Estimated by a model fitted to DFT

| formula | space group | case | functional | remark | result |
|---|---|---|---|---|---|
| alpha-Al₂O₃ | - | Coᵢ-Coᵢ associate | ML-predicted DFT-HSE06 | shallow levels aren't counted | transition level above valence band (0/-1) 7.3 eV |
| monoclinic HfO₂ | P2₁/c | diffusion of oxygen-site carbon via oxygen vacancies, +2 charge state | ML-predicted DFT-HSE06 | - | migration barrier 2.48 eV |
| 4H-SiC | P6₃mc | Sb_Si-Hᵢ associate | ML-estimated DFT-HSE06 | - | binding energy (positive if they attract) (Sb_Si(+1) + H_i(-1) → Sb_Si–H_i(0)) 0.66 eV |
| Si | - | Crᵢ-Niᵢ associate | estimated DFT-HSE06 | - | binding energy (positive if they attract) (Fermi level at the valence band's top) 0.22 eV |
| zinc-blende InP | F-43m | interstitial Li next to interstitial N | surrogate DFT-HSE06 | - | binding energy (positive if they attract) (between neutral defects) 1.33 eV |
| rutile SnO₂ | - | Hf_Sn-W_Sn associate | ML-estimated DFT-HSE06 | - | binding energy (positive if they attract) (Hf_Sn(0) + W_Sn(0) → Hf_Sn–W_Sn(0)) 0.14 eV |
| cubic In₂O₃ | - | Al_In-Mn_In associate | ML-DFT-HSE06 | - | binding energy (positive if they attract) (Al_In(0) + Mn_In(+1) → Al_In–Mn_In(+1)) 0.08 eV |
| ZrSiO4 | I41/amd | vanadium migration by the interstitial mechanism, zircon-type, charge +2 | ML-DFT-HSE06 | - | migration barrier 0.9 eV |
| cubic diamond (C) | - | P_C-Cuᵢ associate | estimated DFT-HSE06 | shallow levels aren't counted | transition level above valence band (+1/0) 2.77 eV |
| beta-Si₃N₄ | P6₃/m | Fe_Si-Mg_Si associate | surrogate DFT-HSE06 | - | binding energy (positive if they attract) (Fe_Si(0) + Mg_Si(0) → Fe_Si–Mg_Si(0)) 1.01 eV |
| GaAs | - | Nb_Ga-Si_As associate | surrogate DFT-HSE06 | - | binding energy (positive if they attract) (Nb_Ga(+2) + Si_As(-1) → Nb_Ga–Si_As(+1)) 0.83 eV |
| GaN | - | Cd_Ga-Mnᵢ associate | ML-DFT-HSE06 | shallow levels aren't counted | transition level above valence band (+2/+1) 1.2 eV |
| m-ZrO₂ | - | N_O-V_Zr associate | ML-estimated DFT-HSE06 | - | binding energy (positive if they attract) (N_O(+3) + v_Zr(0) → N_O–v_Zr(+3)) 5.71 eV |
| rutile GeO₂ | P4₂/mnm | diffusion of interstitial phosphorus, -1 charge state | ML-predicted DFT-r2SCAN | - | migration barrier 1.55 eV |
| hexagonal BN | - | Ca_B-Nb_B associate | ML-DFT-HSE06 | shallow levels aren't counted | transition level above valence band (0/-1) 3.66 eV |
| 2H-WSe₂ | P6₃/mmc | B_W-P_Se associate | ML-estimated DFT-HSE06 | - | binding energy (positive if they attract) (Fermi level at the conduction band's bottom) -1.16 eV |
| AlN | - | Ta_Al-V_N associate | surrogate DFT-HSE06 | shallow levels aren't counted | transition level above valence band (+3/+2) 2.14 eV |
| bulk 2H-MoS₂ | P6₃/mmc | diffusion of interstitial phosphorus, +1 charge state | ML-estimated DFT-r2SCAN | - | migration barrier 0.92 eV |
| cubic Y2O3 | Ia-3 | Ga on O's site next to interstitial H | ML-estimated DFT-HSE06 | shallow levels aren't counted | transition level above valence band (+4/+2) 2.2 eV |
| GaP | - | As_P-Nb_Ga associate | ML-estimated DFT-HSE06 | - | binding energy (positive if they attract) (As_P(0) + Nb_Ga(-1) → As_P–Nb_Ga(-1)) 0.24 eV |
| rhombohedral perovskite LaAlO₃ | - | Mg_Al-Sn_La associate | ML-estimated DFT-HSE06 | - | binding energy (positive if they attract) (between neutral defects) 4.23 eV |
| ZnSe | - | Mn_Zn-Mo_Zn associate | ML-estimated DFT-HSE06 | shallow levels aren't counted | transition level above valence band (0/-1) 1.89 eV |
| orthorhombic Si₂N₂O | Cmc2₁ | Ba_Si-Clᵢ associate | ML-predicted DFT-HSE06 | - | binding energy (positive if they attract) (Fermi level at the valence band's top) 0.97 eV |
| ZnTe | - | diffusion of interstitial palladium, +2 charge state | ML-estimated DFT-r2SCAN | - | migration barrier 0.64 eV |
| GaSb | F-43m | B migration by the vacancy mechanism, zinc-blende, on Ga's site, paired with a vacancy of Ga, charge -1 | ML-predicted DFT-r2SCAN | - | migration barrier 2.09 eV |
| monoclinic InGaZnO₄ | P2/m | V_In-V_In associate, chemically ordered alloy | estimated DFT-HSE06 | - | binding energy (positive if they attract) (v_In(0) + v_In(0) → v_In–v_In(0)) 1.3 eV |
| hexagonal La₂O₃ | P3̄m1 | Zr_La-Hᵢ associate | estimated DFT-HSE06 | - | binding energy (positive if they attract) (Fermi level at mid-gap) 0.4 eV |
| β-Ga₂O₃ | - | Al_Ga-Mo_Ga associate | ML-DFT-HSE06 | shallow levels aren't counted | transition level above valence band (+1/0) 3.13 eV |
| HfSiO4 | I41/amd | Mn on Si's site next to interstitial C | ML-DFT-HSE06 | shallow levels aren't counted | transition level above valence band (-3/-4) 5.79 eV |
| antiferrodistortive SrTiO₃ | - | B_Sr-Mo_Ti associate | ML-DFT-HSE06 | - | binding energy (positive if they attract) (B_Sr(+2) + Mo_Ti(+2) → B_Sr–Mo_Ti(+4)) 0.1 eV |
| MgO | Fm-3m | Sb migration by the vacancy mechanism, rock-salt, on Mg's site, paired with a vacancy of Mg, charge -1 | ML-DFT-r2SCAN | - | migration barrier 2.76 eV |
| C-type Sc₂O₃ | - | N_O-Sn_Sc associate | estimated DFT-HSE06 | - | binding energy (positive if they attract) (N_O(+2) + Sn_Sc(+1) → N_O–Sn_Sc(+3)) -0.38 eV |